Predictions of a model fitted to DFT for real and hypothetical materials.

Within ML-DFT (PBEsol), the (0 0 1) surface of YZnSbO in P4/nmm, no. 129 is found to have an ionization energy of 4.58 eV.